Estimated by a model fitted to DFT

ML-predicted r²SCAN+rVV10 gives chalcopyrite MgGeAs2(100) on cubic GaSb(110) a W_sep of 0.7 J m-2.